Formula; Theory; Remark; Density [g/cm³]
a-Sc-Si-N (20 at.% Si and 16 at.% N, balance Sc); ML-r2SCAN; a learned potential made the glass; 3.30
a-Se-Si-Ge (30 at.% Si and 7 at.% Ge, balance Se); ML-r2SCAN+rVV10; a learned potential made the glass; 3.40
amorphous yttrium niobium oxide (Nb/(Y+Nb) = 0.25); ML-r2SCAN+rVV10; a learned potential made the glass; 5.18
amorphous germanium zinc silicon oxide (Ge₀.₈₈Zn₀.₀₇Si₀.₀₅O₁.₉₃); ML-r2SCAN+rVV10; a learned potential made the glass; 3.65
a-AlSiON (37.4 at.% Al, 4.6 at.% Si, 43.5 at.% O and 14.5 at.% N); ML-r2SCAN+rVV10; a learned potential made the glass; 3.09
amorphous Si47Y29Al24 oxide; ML-r2SCAN+rVV10; a learned potential made the glass; 3.41
a-Si-Se-As (34 at.% Se and 20 at.% As, balance Si); ML-r2SCAN+rVV10; a learned potential made the glass; 3.46
a-Te-S-Ge (31 at.% S and 25 at.% Ge, balance Te); ML-r2SCAN+rVV10; a learned potential made the glass; 4.38